Estimates for ideal, clean interfaces

{"formula": "Au(111) deposited on Mo2C(111)", "xc": "estimated r2SCAN+rVV10", "remark": "this method has passed no lab check, and failed one on pairs that react", "W_sep [J/m²]": 2.79}
{"formula": "CoAl(110) on SiO2(110) (rutile structure)", "xc": "estimated r2SCAN+rVV10", "remark": "this method failed a lab check: a work of adhesion's change between two substrates", "W_sep [J/m²]": 1.13}
{"formula": "P-3m1 PdTe2(0001) on P-3m1 Zr5Te6(10-10)", "xc": "estimated r2SCAN+rVV10", "W_sep [J/m²]": 0.84}
{"formula": "Fd-3m Ge(100) with a P4_2/mnm RuO2(110) overlayer", "xc": "estimated r2SCAN+rVV10", "remark": "this method failed a lab check: work of separation", "W_sep [J/m²]": 2.07}
{"formula": "Au(111) deposited on ZnF2(100)", "xc": "estimated r2SCAN+rVV10", "remark": "this method has passed no lab check, and failed one on pairs that react", "W_sep [J/m²]": 0.39}
{"formula": "Fm-3m Cu(100) with a P6/mmm LaGa2(0001) overlayer", "xc": "estimated r2SCAN+rVV10", "W_sep [J/m²]": 2.85}
{"formula": "R3m MoS2(0001) with a Fm-3m Ir(100) overlayer", "xc": "estimated r2SCAN+rVV10", "remark": "this method failed a lab check: work of separation", "W_sep [J/m²]": 1.93}
{"formula": "P63/mmc TaS2(0001) on Ibam SiS2(010)", "xc": "estimated r2SCAN+rVV10", "remark": "this method failed a lab check: work of separation", "W_sep [J/m²]": 0.22}
{"formula": "P-4m2 AlGaAs2(112) [zincblende (110)] with a Pnma SrRuO3(010) overlayer", "xc": "estimated r2SCAN+rVV10", "remark": "this method failed a lab check: work of separation", "W_sep [J/m²]": 1.38}
{"formula": "Pm-3m YbIn(100) with a Fd-3m LaNi2(111) overlayer", "xc": "estimated r2SCAN+rVV10", "W_sep [J/m²]": 2.36}
{"formula": "Fm-3m Pd(100) on Pbam Bi2Al4O9(010)", "xc": "estimated r2SCAN+rVV10", "remark": "this method failed a lab check: work of separation", "W_sep [J/m²]": 0.61}
{"formula": "P-3m1 TiSe2(0001) with an I4/mmm WSi2(101) overlayer", "xc": "estimated r2SCAN+rVV10", "W_sep [J/m²]": 0.7}
{"formula": "Pmmn RuB2(001) with a Cmcm ScGe(010) overlayer", "xc": "estimated r2SCAN+rVV10", "W_sep [J/m²]": 3.31}
{"formula": "Fm-3m Ag(111) on I4/mmm Y2BiO2(101)", "xc": "estimated r2SCAN+rVV10", "W_sep [J/m²]": 1.01}
{"formula": "F-43m CuI(100) with a Pm-3m ScAl3(110) overlayer", "xc": "estimated r2SCAN+rVV10", "remark": "this method failed a lab check: work of separation", "W_sep [J/m²]": 1.22}
{"formula": "P6/mmm NbAu2(10-10) on P-3m1 CaMg2Sb2(0001)", "xc": "estimated r2SCAN+rVV10", "remark": "this method failed a lab check: work of separation", "W_sep [J/m²]": 2.12}
{"formula": "P6_3/mmc LiO(0001) with a Fm-3m TiC(100) overlayer", "xc": "estimated r2SCAN+rVV10", "remark": "this method failed a lab check: work of separation", "W_sep [J/m²]": 1.08}
{"formula": "P-6m2 MoC(10-10) on Cmc21 Al4CO4(010)", "xc": "estimated r2SCAN+rVV10", "remark": "this method failed a lab check: work of separation", "W_sep [J/m²]": 1.37}
{"formula": "I4/mcm CuAl2(211) with a Pm-3m AuZn(110) overlayer", "xc": "estimated r2SCAN+rVV10", "W_sep [J/m²]": 2.29}
{"formula": "P-4m2 HgCdTe2(112) [zincblende (110)] with a P-3m1 ZrS2(0001) overlayer", "xc": "estimated r2SCAN+rVV10", "W_sep [J/m²]": 0.2}
{"formula": "Pnma LaYO3(001) with a Cmcm NiB(010) overlayer", "xc": "estimated r2SCAN+rVV10", "remark": "this method failed a lab check: work of separation", "W_sep [J/m²]": 1.37}
{"formula": "Pm-3m Ti3AlC(100) with a C2/m CuAl(001) overlayer", "xc": "estimated r2SCAN+rVV10", "W_sep [J/m²]": 3.13}
{"formula": "R-3m PtCoO2(01-12) with a Fm-3m Th(110) overlayer", "xc": "estimated r2SCAN+rVV10", "W_sep [J/m²]": 3.31}
{"formula": "Cu(001) deposited on Ta-terminated Ta2AlC(0001)", "xc": "estimated r2SCAN+rVV10", "remark": "this method has passed no lab check, and failed one on pairs that react", "W_sep [J/m²]": 4.62}